Source of all values: a machine-learned model estimating the named method's output, not calculations or measurements. Some random noise has been added.

Estimated r2SCAN bulk-to-interface transfer energy (dopant energy at the best interface site minus that in the semiconductor) for the amorphous Al0.6Nd0.4O1.5/Si(001) heterointerface hosting an extra Ti atom between lattice sites (remark: an idealized interface; a learned potential made the glass): -1.4 eV.
This section concerns an interface between Ir and SiGe(110) containing the Na_i defect (remark: an idealized interface), whose segregation energy (negative when the best interface site is more stable than a site inside the semiconductor) in estimated r2SCAN is -1.8 eV.
The dopant segregation energy (best interface site relative to the semiconductor interior, negative if the interface is preferred) that estimated r2SCAN assigns to a single B atom replacing Si at the interface that Si(001) forms with La (remark: an idealized interface) is -0.63 eV.
Applied to Nb on Ge(111) with Fe at an interstitial site at the interface (remark: an idealized interface), estimated r2SCAN gives the interface segregation energy (referenced to the dopant inside the semiconductor, negative if the best interface site attracts it) as about -2.91 eV.
